Surrogate-model predictions for possibly hypothetical materials (not simulated directly).

tetragonal Rh6IrGa (P4/mmm); ML-r2SCAN meta-GGA; estimated electronic band gap 0.00 eV
orthorhombic CaV16Cd3O40 (Pna21); ML-r2SCAN+U+rVV10; estimated electronic band gap 0.72 eV